{"formula": "amorphous zirconium-nitrogen-hydrogen (47 at.% Zr, 13 at.% N and 40 at.% H, density 2.139 g/cm³)", "xc": "ML-r2SCAN+rVV10", "remark": "a learned potential made the glass", "ΔEf [eV per atom]": -0.82}
{"formula": "amorphous aluminum-tellurium-selenium (20 at.% Al, 32 at.% Te and 48 at.% Se)", "xc": "ML-r2SCAN+rVV10", "remark": "a learned potential made the glass", "ΔEf [eV per atom]": -0.33}
{"formula": "amorphous hafnium-aluminum-zirconium-hydrogen (21 at.% Hf, 17 at.% Al, 12 at.% Zr and 50 at.% H, density 2.153 g/cm³)", "xc": "ML-r2SCAN+rVV10", "remark": "a learned potential made the glass", "ΔEf [eV per atom]": -0.36}
{"formula": "amorphous SiC22.75N1.25 (density 2.709 g/cm³)", "xc": "ML-r2SCAN+rVV10", "remark": "a learned potential made the glass", "ΔEf [eV per atom]": 0.53}
{"formula": "amorphous germanium-phosphorus-selenium (25 at.% Ge, 24 at.% P and 51 at.% Se)", "xc": "ML-r2SCAN+rVV10", "remark": "a learned potential made the glass", "ΔEf [eV per atom]": -0.08}
{"formula": "amorphous Hf25.3Al15.5O29.6N29.6", "xc": "ML-r2SCAN+rVV10", "remark": "a learned potential made the glass", "ΔEf [eV per atom]": -2.51}
{"formula": "amorphous (B0.91Ga0.09)2O3", "xc": "ML-r2SCAN+rVV10", "remark": "a learned potential made the glass", "ΔEf [eV per atom]": -2.51}
{"formula": "amorphous Au79Ni13Zn5W3", "xc": "ML-DFT-r2SCAN", "remark": "a learned potential made the glass", "ΔEf [eV per atom]": 0.01}
{"formula": "amorphous tin-arsenic-tellurium-sulfur (9 at.% Sn, 52 at.% As, 34 at.% Te and 5 at.% S)", "xc": "ML-r2SCAN+rVV10", "remark": "a learned potential made the glass", "ΔEf [eV per atom]": 0.07}
{"formula": "amorphous Ti85Zr15 oxynitride with 6% N", "xc": "ML-r2SCAN+rVV10", "remark": "a learned potential made the glass", "ΔEf [eV per atom]": -3.24}
{"formula": "amorphous Hf88Y12 oxynitride with 22% N", "xc": "ML-r2SCAN+rVV10", "remark": "a learned potential made the glass", "ΔEf [eV per atom]": -3.28}
{"formula": "amorphous B-Al-Si-O (cation ratio B:Al:Si = 46:30:24)", "xc": "ML-r2SCAN+rVV10", "remark": "a learned potential made the glass", "ΔEf [eV per atom]": -2.81}
{"formula": "amorphous Y85La15 oxynitride with 7% N", "xc": "ML-r2SCAN+rVV10", "remark": "a learned potential made the glass", "ΔEf [eV per atom]": -3.60}
{"formula": "amorphous germanium-arsenic-selenium-sulfur (28 at.% Ge, 12 at.% As, 31 at.% Se and 29 at.% S)", "xc": "ML-r2SCAN+rVV10", "remark": "a learned potential made the glass", "ΔEf [eV per atom]": -0.18}
{"formula": "amorphous Ti51Si43Ni6 oxide", "xc": "ML-r2SCAN+rVV10", "remark": "a learned potential made the glass", "ΔEf [eV per atom]": -3.06}
{"formula": "amorphous Sb10Se43Te47", "xc": "ML-r2SCAN+rVV10", "remark": "a learned potential made the glass", "ΔEf [eV per atom]": 0.05}
{"formula": "amorphous Hf-Al-Sc-O (cation ratio Hf:Al:Sc = 60:36:4)", "xc": "ML-r2SCAN+rVV10", "remark": "a learned potential made the glass", "ΔEf [eV per atom]": -3.58}
{"formula": "amorphous silver-germanium-tellurium (35 at.% Ag, 33 at.% Ge and 32 at.% Te)", "xc": "ML-r2SCAN+rVV10", "remark": "a learned potential made the glass", "ΔEf [eV per atom]": 0.09}
{"formula": "amorphous Ni52Al21P27", "xc": "ML-DFT-r2SCAN", "remark": "a learned potential made the glass", "ΔEf [eV per atom]": -0.46}
{"formula": "amorphous Sn-Ge-In-O (cation ratio Sn:Ge:In = 42:34:24)", "xc": "ML-r2SCAN+rVV10", "remark": "a learned potential made the glass", "ΔEf [eV per atom]": -1.73}
{"formula": "amorphous iron-niobium-cobalt-sodium (48 at.% Fe, 31 at.% Nb, 13 at.% Co and 8 at.% Na)", "xc": "ML-DFT-r2SCAN", "remark": "a learned potential made the glass", "ΔEf [eV per atom]": 0.23}
{"formula": "amorphous Al61Si21O18 oxynitride with 41% N", "xc": "ML-r2SCAN+rVV10", "remark": "a learned potential made the glass", "ΔEf [eV per atom]": -2.42}
{"formula": "non-crystalline boron oxynitride (BO₀.₂₈₅N₀.₈₁)", "xc": "ML-r2SCAN+rVV10", "remark": "a learned potential made the glass", "ΔEf [eV per atom]": -1.35}
{"formula": "amorphous Al28.9Y14.2O41.6N15.4", "xc": "ML-r2SCAN+rVV10", "remark": "a learned potential made the glass", "ΔEf [eV per atom]": -2.87}
{"formula": "amorphous cobalt-boron-phosphorus (70 at.% Co, 15 at.% B and 15 at.% P)", "xc": "ML-DFT-r2SCAN", "remark": "a learned potential made the glass", "ΔEf [eV per atom]": -0.10}
{"formula": "amorphous aluminum-nitrogen-hydrogen (29 at.% Al, 33 at.% N and 38 at.% H, density 1.903 g/cm³)", "xc": "ML-r2SCAN+rVV10", "remark": "a learned potential made the glass", "ΔEf [eV per atom]": -1.01}
{"formula": "amorphous Si21.5Ta12.1O52.4N13.9", "xc": "ML-r2SCAN+rVV10", "remark": "a learned potential made the glass", "ΔEf [eV per atom]": -2.51}
{"formula": "amorphous iron-cobalt-tantalum-boron (66 at.% Fe, 15 at.% Co, 3 at.% Ta and 16 at.% B)", "xc": "ML-DFT-r2SCAN", "remark": "a learned potential made the glass", "ΔEf [eV per atom]": 0.04}
{"formula": "amorphous (La0.51Ga0.49)2O3", "xc": "ML-r2SCAN+rVV10", "remark": "a learned potential made the glass", "ΔEf [eV per atom]": -2.93}
{"formula": "amorphous Ti60Si40 oxide", "xc": "ML-r2SCAN+rVV10", "remark": "a learned potential made the glass", "ΔEf [eV per atom]": -3.13}
{"formula": "amorphous tantalum-boron-nitrogen (35 at.% Ta, 8 at.% B and 57 at.% N, density 2.596 g/cm³)", "xc": "ML-r2SCAN+rVV10", "remark": "a learned potential made the glass", "ΔEf [eV per atom]": -1.14}
{"formula": "amorphous Hf-Zr-Sr-O (cation ratio Hf:Zr:Sr = 43:29:28)", "xc": "ML-r2SCAN+rVV10", "remark": "a learned potential made the glass", "ΔEf [eV per atom]": -3.63}